Surrogate-model predictions

crystal  functional  remark  result
orthorhombic Co2Si(001)/monoclinic NbTe2(20-1) junction  ML-r²SCAN+rVV10  -  ideal work of separation (W_sep) 1.3 J/m2
hcp Os(10-11)/MoSi2-type TaNi2(001) junction  ML-r²SCAN+rVV10  -  ideal work of separation (W_sep) 5.4 J/m2
cubic Fe(110)/tetragonal MgH2(110) junction  ML-r²SCAN+rVV10  this method failed a lab check: work of separation  ideal work of separation (W_sep) 2.3 J/m2
CrB-type TaB(010)/orthorhombic BaMgF4(010) junction  ML-r²SCAN+rVV10  this method failed a lab check: work of separation  ideal work of separation (W_sep) 0.7 J/m2
cubic PbS(100)/orthorhombic CaSO4(010) junction  ML-r²SCAN+rVV10  -  ideal work of separation (W_sep) 0.3 J/m2
Sb(0001) bonded to ReB2(10−10)  ML-r²SCAN+rVV10  this method has passed no lab check, and failed one on pairs that react  separation work 1.7 J/m2
tetragonal NbTe4(110)/tetragonal WSi2(001) junction  ML-r²SCAN+rVV10  -  ideal work of separation (W_sep) 1 J/m2
trigonal Ta2C(01-11)/cubic ScNiSb(110) junction  ML-r²SCAN+rVV10  this method failed a lab check: work of separation  ideal work of separation (W_sep) 2.6 J/m2
C49 ZrSi2(001)/cubic BN(110) junction  ML-r²SCAN+rVV10  this method failed a lab check: work of separation  ideal work of separation (W_sep) 1.3 J/m2
rhombohedral TlBiTe2(0001)/tetragonal Th2N2Te(103) junction  ML-r²SCAN+rVV10  -  ideal work of separation (W_sep) 0.3 J/m2
rhombohedral Bi2Te2S(0001)/trigonal Se(10-10) junction  ML-r²SCAN+rVV10  -  ideal work of separation (W_sep) 0.2 J/m2
cubic AcH2(110)/hexagonal TaSi2(0001) junction  ML-r²SCAN+rVV10  -  ideal work of separation (W_sep) 1.9 J/m2
tetragonal Sn(101)/hexagonal Pt2Ge(10-10) junction  ML-r²SCAN+rVV10  -  ideal work of separation (W_sep) 2.3 J/m2
I41md NbAs(001) on Cmc21 Bi2GeO5(100)  ML-r²SCAN+rVV10  this method failed a lab check: work of separation  ideal work of separation (W_sep) 3.4 J/m2
orthorhombic Na2PtO2(001)/hexagonal BeO(11-20) junction  ML-r²SCAN+rVV10  -  ideal work of separation (W_sep) 0.6 J/m2
hexagonal ZrB2(10-11)/fcc Ac(111) junction  ML-r²SCAN+rVV10  -  ideal work of separation (W_sep) 2.3 J/m2
orthorhombic Zr2Se(010)/rhombohedral RbSmS2(0001) junction  ML-r²SCAN+rVV10  this method failed a lab check: work of separation  ideal work of separation (W_sep) 0.3 J/m2
P-6m2 MoP(10-10) on P4/mmm FePd(101)  ML-r²SCAN+rVV10  -  ideal work of separation (W_sep) 3.3 J/m2
D8m V5Si3(110)/hexagonal Nb2GaC(10-10) junction  ML-r²SCAN+rVV10  -  ideal work of separation (W_sep) 2.9 J/m2
WC-type ZrTe(10-10)/orthorhombic Cd2GeAs4(001) junction  ML-r²SCAN+rVV10  this method failed a lab check: work of separation  ideal work of separation (W_sep) 0.4 J/m2
I41/amd TbPO4(110) on I41/amd YPO4(110)  ML-r²SCAN+rVV10  -  ideal work of separation (W_sep) 1.3 J/m2
CsCl-type TbZn(110)/half-Heusler NbFeSb(110) junction  ML-r²SCAN+rVV10  this method failed a lab check: work of separation  ideal work of separation (W_sep) 2.7 J/m2
Fm-3m Ag(100) on Fm-3m NdSe(100)  ML-r²SCAN+rVV10  -  ideal work of separation (W_sep) 1.3 J/m2
I4/mcm Ta2B(101) on P-3m1 Ti2O(10-10)  ML-r²SCAN+rVV10  -  ideal work of separation (W_sep) 4.8 J/m2